Note: every value here is a machine-learned estimate of the named method's result; none was calculated or measured. Some random noise has been added.

Note on the dopant-decorated vacancy P2V in Si after capturing an interstitial B atom: sequential binding energy (energy with which the preformed neutral cluster holds one further neutral interstitial) with ML-HSE06 is 6.1 eV.
The ML-HSE06 result for the binding energy of Al substituting for Mo and a single W adatom in adjacent positions in the monolayer MoSe2 lattice (remark: all defects neutral) is about 2.08 eV.
Applied to the FeCo2Si/Si(110) heterointerface hosting B on a host lattice site (remark: an idealized interface), ML-r2SCAN gives the interfacial dopant segregation energy as -0.1 eV.
We report the ML-HSE06 pair binding energy (neutral charge states, negative if unbound) for a pair of adjacent defects in hafnon, HfSiO4 comprising a single Na atom replacing Si and the B-on-Si substitution as about 0.7 eV.
Within the ML-r2SCAN approximation, the segregation energy (minimum dopant energy over interface sites minus its energy within the semiconductor) for Al on a host lattice site at the plane of contact between amorphous Y2O3 and Si(001) (remark: an idealized interface; a learned potential made the glass) takes the value -1.0 eV.
The short answer is that the ML-HSE06 neutral complex binding energy for the nearest-neighbour configuration of interstitial O and In substituting for Be in BeO (P63mc) is 5.7 eV.
For the Na_i defect at the interface that Si(001) forms with Ni4B3 (remark: an idealized interface), the interfacial segregation energy (energy at the preferred interface site, taking the semiconductor interior as zero) at the ML-r2SCAN level of theory is -2.1 eV.
The ML-HSE06 result for the pairwise binding energy of the nearest-neighbour pair of Cr at a site normally held by In and C substituting for In in bixbyite In2O3 (remark: all defects neutral) is 0.3 eV.
